# Estimates from a network trained on simulations for materials that may not exist (not first-principles results)

At the ML-r2SCAN+rVV10 with HSE06 band edges level, the ZrH2 (101)/GaAs (111)B interface (remark: this method failed a lab check) shows an electron barrier of 0.89 eV. At the ML-r2SCAN+rVV10 with HSE06 band edges level, Fm-3m Co(110) on I-42d CuInS2(101) (remark: this method failed a lab check) shows an electron barrier of 0.33 eV. According to ML-r2SCAN+rVV10 with HSE06 band edges, Pm-3m LaPb3(111) on P-4m2 AlInP2(001) [zincblende (100)] (remark: this method failed a lab check) has an electron barrier of 1.16 eV. According to ML-r2SCAN+rVV10 with HSE06 band edges, the PdAs2 (110)/Zn3P2 (100) interface (remark: this method failed a lab check) has an electron barrier of 0.93 eV. At the ML-r2SCAN+rVV10 with HSE06 band edges level, the TiSe2 (0001)/Rb2PaF7 (11-1) interface (remark: this method failed a lab check) shows an electron barrier of 2.42 eV. At the ML-r2SCAN+rVV10 with HSE06 band edges level, the Ta2Si (101)/tetragonal HfO2 (001) interface (remark: this method failed a lab check) shows an electron barrier of 1.72 eV. According to ML-r2SCAN+rVV10 with HSE06 band edges, P63/mmc Be(0001) on P-3c1 Mg4Nb2O9(0001), fit 2 (remark: this method failed a lab check) has an electron barrier of 4.00 eV. According to ML-r2SCAN+rVV10 with HSE06 band edges, the Al (111)/Bi4Si3O12 (100) interface (remark: this method failed a lab check) has an electron barrier of 2.00 eV. According to ML-r2SCAN+rVV10 with HSE06 band edges, the Ni2Si (100)/CaMnO3 (100) interface (remark: this method failed a lab check) has an electron barrier of -0.02 eV. At the ML-r2SCAN+rVV10 with HSE06 band edges level, the Ag2F (10-10)/SrH2 (100) interface (remark: this method failed a lab check) shows an electron barrier of 2.76 eV. According to ML-r2SCAN+rVV10 with HSE06 band edges, Fm-3m HfN(100) on P-3m1 Hf2N2S(01-11) (remark: this method failed a lab check) has an electron barrier of 0.00 eV. At the ML-r2SCAN+rVV10 with HSE06 band edges level, the ZrSi (010)/AlInAs2 (100) [zincblende (110)] interface (remark: this method failed a lab check) shows an electron barrier of 0.58 eV. At the ML-r2SCAN+rVV10 with HSE06 band edges level, the WN (10-10)/KBrO3 (11-20) interface (remark: this method failed a lab check) shows an electron barrier of 1.63 eV. At the ML-r2SCAN+rVV10 with HSE06 band edges level, the Re (0001)/InSb (110) interface (remark: this method failed a lab check) shows an electron barrier of -0.40 eV. At the ML-r2SCAN+rVV10 with HSE06 band edges level, the PrMg (110)/InGaN2 (100) [wurtzite (11-20)] interface (remark: this method failed a lab check; 4f levels left out) shows an electron barrier of -0.02 eV. According to ML-r2SCAN+rVV10 with HSE06 band edges, the Zr (10-10)/MgGeP2 (100) interface (remark: this method failed a lab check) has an electron barrier of 0.85 eV.